According to ML-r2SCAN+U, orthorhombic LiNi2CoBr8 (Cmmm, #65) has an estimated band gap of 0.0 eV. According to ML-r²SCAN, tetragonal Cu4ZrS4 (I-42m, #121) has a mean linear thermal expansion at 300 K of 13 ppm/K.